Estimates, from a fitted model

# ML-estimated bandgap [electronvolts]
NdZn3P3: 0.50
Cs2MnGe1.7Sn0.3Se6: 1.8
Zn0.88Co0.12O: 3.2
Ba0.9Cr0.1CuSbSe3: 1.2
Zn2Mo0.17W0.83SeO7: 4.2
Ba2CaSeO6: 3.8
Ba5B3O9F0.2H0.8: 5.3
In0.8Ga0.2As0.56Sb0.44: 0.28
Ag4P1.96Ge0.04S7: 2.6
Rb2ZnTe4Si: 1.9
Ca0.8Sn0.2S: 2.5
GaFeTeO6: 2.6
Ba2Co(SO3)3: 3.7
Ba0.9Mg0.1Se: 3.2
Cs3La3P4S16: 3.5
KBi(TeO4)2: 2.8